Nb(110)/Mo-terminated MoC(0001) interface / ML-r²SCAN+rVV10 (remark: this method failed a lab check) / work of separation 4.95 J/m²